Surrogate-model predictions

{"formula": "diamond cubic Si", "sg": "Fd-3m", "case": "P_Si substitutional defect paired with a single Zr atom replacing Si at nearest-neighbour distance", "xc": "ML-HSE06", "complex binding energy with E_F at mid-gap [eV]": 0.39}